BLiO3Zn in P2_1/c by ML-PBE0 → total (electronic + ionic) dielectric constant 6.6
CuZn7Ni8O16 in C2/m by ML-PBEsol+U → total (electronic + ionic) dielectric constant 17.9
CaZrTi2Si2Te4Se6 in P21/c by ML-r2SCAN and r2SCAN+rVV10 → total (electronic + ionic) dielectric constant 15.2
FeNi2O12Sb3Sr in Imma by ML-r2SCAN+U and PBEsol+U → total (electronic + ionic) dielectric constant 14.7
CaGaS3 in Cm by ML-DFT-HSE06 → total (electronic + ionic) dielectric constant 9.6
HNaO3 in P1 by ML-DFT-HSE06 → total (electronic + ionic) dielectric constant 4.93
CdKSe3Sm in Cmcm by ML-r2SCAN and r2SCAN+rVV10 → total (electronic + ionic) dielectric constant 12.3
Cs2HfTe3 in P2_1/c by ML-r2SCAN+rVV10 → total (electronic + ionic) dielectric constant 15.1
La2Mg2Te5 in P4_2/nmc by ML-DFT-r2SCAN → total (electronic + ionic) dielectric constant 20.8
CaMgSe2 in Fd-3m by ML-r2SCAN and r2SCAN+rVV10 → total (electronic + ionic) dielectric constant 13.4
ordered ZnSe0.5S0.5 in R-3m by ML-HSEsol → total (electronic + ionic) dielectric constant 18.4
ZnO(OH) in Pnma by ML-r2SCAN+U and HSE06 → total (electronic + ionic) dielectric constant 9.2